Surrogate-model predictions

rhenium(101̄1) on a Nb₃Si₂(100) substrate was studied in ML-r2SCAN+rVV10, where its interface separation energy equals 4.81 J/m2.
Within ML-r2SCAN+rVV10, Fm-3m Al(110) on P63/mmc ZrNi3(10-11) is found to have an interface separation energy of 4.54 J/m2.
magnesium(0001)/corundum-type indium oxide (0001) was studied in ML-r2SCAN+rVV10 (remark: this method failed a lab check: a work of adhesion's change between two substrates), where its work of interfacial separation per unit area equals 2.1 J/m2.
Bi₂Te₂S(0001) on a lead sulfide (111) substrate was studied in ML-r2SCAN+rVV10, where its interface separation energy equals 0.31 J/m2.
titanium nitride (100) on a ThNi₂(0001) substrate was studied in ML-r2SCAN+rVV10, where its interface separation energy equals 2.59 J/m2.
Nb₅Ge₃(110) on an YNi₂(100) substrate was studied in ML-r2SCAN+rVV10, where its interface separation energy equals 3.5 J/m2.
Within ML-r2SCAN+rVV10, titanium aluminide (001) on a Cu₆Sn₅(110) substrate is found to have an interface separation energy of 3.83 J/m2.
NbIr(100) on a TaNi₂(001) substrate was studied in ML-r2SCAN+rVV10, where its interface separation energy equals 4.81 J/m2.
Within ML-r2SCAN+rVV10, platinum manganese (001) on a zinc indium telluride (001) substrate (remark: this method failed a lab check: work of separation) is found to have an interface separation energy of 1.82 J/m2.
Within ML-r2SCAN+rVV10, hafnium oxide (011) [Pbca] on a zinc hexafluorostannate (011̄2) substrate is found to have an interface separation energy of 1 J/m2.
tantalum hemicarbide (0001) on a CaGa₄O₇(100) substrate was studied in ML-r2SCAN+rVV10 (remark: this method failed a lab check: work of separation), where its interface separation energy equals 3.27 J/m2.
yttrium tetraboride (001) on a Mo₃Te₄(101̄1) substrate was studied in ML-r2SCAN+rVV10, where its interface separation energy equals 2.05 J/m2.
Within ML-r2SCAN+rVV10, magnesium silicide (111) on a cubic zinc sulfide (111)A substrate is found to have an interface separation energy of 1.07 J/m2.
MnIr(101) on a phosphorus(010) substrate was studied in ML-r2SCAN+rVV10 (remark: this method failed a lab check: work of separation), where its interface separation energy equals 2.04 J/m2.
YPt₃(110) on a zinc gallium telluride (100) substrate was studied in ML-r2SCAN+rVV10 (remark: this method failed a lab check: work of separation), where its interface separation energy equals 2.11 J/m2.
hexagonal niobium nitride (101̄0) on a V₃S(110) substrate was studied in ML-r2SCAN+rVV10, where its interface separation energy equals 3.45 J/m2.
Within ML-r2SCAN+rVV10, I4/mmm WSi2(001) on Pm-3m YB6(110) is found to have an interface separation energy of 3.03 J/m2.
Within ML-r2SCAN+rVV10, tetragonal zirconia(001) on a copper aluminum disulfide (110) substrate is found to have an interface separation energy of 1.51 J/m2.
hafnium(0001) on a SrAg₅(0001) substrate was studied in ML-r2SCAN+rVV10, where its interface separation energy equals 3.03 J/m2.
lead sulfide (100) on an AgLaOS(102) substrate was studied in ML-r2SCAN+rVV10, where its interface separation energy equals 0.98 J/m2.
Within ML-r2SCAN+rVV10, aluminum(001)/magnesium tungstate (1̄11) (remark: this method failed a lab check: a work of adhesion's change between two substrates) is found to have a work of interfacial separation per unit area of 1.26 J/m2.
nickel germanide (101) on a ZrRu(111) substrate was studied in ML-r2SCAN+rVV10, where its interface separation energy equals 4.06 J/m2.
P63/mmc Mg(0001) on Cmcm SrSn(001) was studied in ML-r2SCAN+rVV10, where its interface separation energy equals 0.95 J/m2.
RuAl(110) on Zr-ended ZrB2(0001) (aluminium diboride structure) was studied in ML-r2SCAN+rVV10 (remark: this method has passed no lab check, and failed one on pairs that react), where its work of interfacial separation per unit area equals 4.71 J/m2.